Task: estimate the ML-r²SCAN result for Mg18 Pt3 Sr3 Zn6 Zr1 (space group Amm2).
Answer: interband ε2 averaged over 800–2500 nm 56.1

Q: What does ML-r²SCAN give for N5 Ta1 Y4 (space group I4)?
A: The interband ε2 averaged over 800–2500 nm is 8.5.

Q: What does ML-r²SCAN give for Al1 Ga2 V6 (space group P-1)?
A: The interband ε2 averaged over 800–2500 nm is 42.7.

Task: estimate the ML-r²SCAN result for FeCu2Sn2 (space group C2/c).
Answer: interband ε2 averaged over 800–2500 nm 54.0

Q: What does ML-r²SCAN give for Ba6 Mg1 Ni18 Sb3 Sr2 (space group P-4m2)?
A: The interband ε2 averaged over 800–2500 nm is 30.6.

Task: estimate the ML-r²SCAN result for Al6 Sr1 Y1 (space group Pmm2).
Answer: interband ε2 averaged over 800–2500 nm 43.8

Q: What does ML-r²SCAN give for MgHf5Ni6 (space group Immm)?
A: The interband ε2 averaged over 800–2500 nm is 36.1.

Task: estimate the ML-r²SCAN result for Au2 Zn3 (space group P-3m1).
Answer: interband ε2 averaged over 800–2500 nm 18.9

Task: estimate the ML-r²SCAN result for Mg2Cu5GeP2Pd3 (space group P3m1).
Answer: interband ε2 averaged over 800–2500 nm 26.7

Task: estimate the ML-r²SCAN result for Ca3Y2Sc2Be3Ga7Ge4 (space group Cm).
Answer: interband ε2 averaged over 800–2500 nm 26.7

Task: estimate the ML-r²SCAN result for Sr4Ca3Al8InNi2 (space group Cmm2).
Answer: interband ε2 averaged over 800–2500 nm 31.9

Task: estimate the ML-r²SCAN result for Ge2 Nb2 Zr1 (space group P4/mbm).
Answer: interband ε2 averaged over 800–2500 nm 41.5